Output of a DFT surrogate

At the ML-r2SCAN level, the PdGe–amorphous HfO2 interface (remark: a learned potential made the glass; this method failed a lab check) shows an effective work function of 4.36 eV.